Estimated by a model fitted to DFT

Calculations on the nearest-neighbour pair of the Li-on-Ca substitution and Mo substituting for Ca in CaF2 (Fm-3m) with surrogate HSE06 yield a complex binding energy for total charge +1 of 0.99 eV.
Calculations on the vanadium interstitial next to a phosphorus-for-silicon substitution in 3C-silicon carbide with ML-predicted HSE06 yield a pair binding energy (P_Si⁺ + vanadium_i²⁺ → (P_Si–vanadium_i)³⁺, isolated defects minus complex) of -0.89 eV.
Calculations on N on O's site next to interstitial O in Hf0.5Zr0.5O2 in hafnia's polar orthorhombic form, with Hf and Zr in alternate (001) planes with surrogate HSE06 yield a fixed-charge binding energy for N_O(+3) + O_i(0) → N_O–O_i(+3) of 2.44 eV.
With ML-predicted HSE06, we obtain for substitutional barium on the hafnium sublattice paired with a Na_Hf substitution in monoclinic HfO2 (P21/c) an energy gain upon Ba_Hf(-2) + Na_Hf(-1) → Ba_Hf–Na_Hf(-3) of 1.32 eV.
With surrogate HSE06, we obtain for the nearest-neighbour pair of Li substituting for La and the C-on-O substitution in rhombohedral LaAlO3 a binding energy for C_O(+6) + Li_La(0) → C_O–Li_La(+6) of 2.51 eV.
Calculations on the first-neighbour pair formed by the In-on-Ge substitution and the Ta-on-Ge substitution in alpha-quartz GeO2 (P3121) with estimated HSE06 yield a neutral complex dissociation energy of 4.78 eV.
With ML-HSE06, we obtain for Al at a Ga site next to P in place of one O atom in crystalline InGaZnO4, with Ga and Zn ordered in rows a pair binding energy (Al_Ga(0) + P_O(0) → Al_Ga–P_O(0)) of -0.08 eV.
Calculations on Mg on Mo's site next to Mn on Mo's site in 2H-MoS2 (P63/mmc) with ML-predicted HSE06 yield a binding energy of the 0 complex of 0.7 eV.